The numbers that follow are not calculations or measurements: all are machine-learned estimates of what the specified method would give. Some random noise has been added.

System: the nearest-neighbour configuration of one As atom in place of a host Mo atom and a single W adatom in monolayer MoS2 (remark: all defects neutral); functional: surrogate HSE06; defect-defect binding energy: 3.1 eV.
For the 1NN complex of the Mo interstitial with Te on the O sublattice in SnO2, we find the surrogate HSE06 binding energy (drop in energy from two distant neutral defects to one neutral pair) to be about 0.73 eV.
The pair stabilization energy (energy saved by combining two neutral defects into a neutral complex) that surrogate HSE06 assigns to Sb at a site normally held by Ga and Pd substituting for Ga on neighbouring sites in zinc-blende GaP is 1.2 eV.
Checked the surrogate HSE06 binding energy for a defect pair in quartz-type GeO2 with interstitial Ru next to C at an interstitial site (remark: all defects neutral) and got about 4.0 eV.
When La substituting for Si adjacent to Zn substituting for Si in 4H-SiC (remark: all defects neutral) is treated with surrogate HSE06, the defect-defect binding energy is 0.79 eV.
In surrogate HSE06, the pair binding energy associated with one Si atom in place of a host Sb atom and the H-on-Sb substitution side by side in GaSb (remark: all defects neutral) is 0.5 eV.
At the surrogate HSE06 level, the binding energy (neutral pair relative to its separate neutral parts, positive if bound) for a defect pair in anatase TiO2 with the P-on-O substitution next to a vacancy on the Ti sublattice is about 6.8 eV.
The neutral-state binding energy that surrogate HSE06 assigns to a pair of adjacent defects in zinc-blende ZnTe comprising Ag at a site normally held by Zn and Hf occupying one Zn site is 2.1 eV.
Evaluating the binding energy (neutral pair relative to its separate neutral parts, positive if bound) for a defect pair in bulk 2H-MoS2 with substitutional Ga on the Mo site next to the Ba-on-Mo substitution with surrogate HSE06 gives 0.96 eV.
Here the association energy (energy released on pairing, with all species neutral) for a single O interstitial and the Be-on-Cu substitution on neighbouring sites in cuprite Cu2O is given by surrogate HSE06 as 2.3 eV.
With surrogate HSE06, the neutral binding energy (referenced to the two isolated neutral defects, positive if pairing is favoured) for a pair of adjacent defects in bixbyite In2O3 comprising the H_O substitutional defect and one H atom in an interstitial position is 0.49 eV.
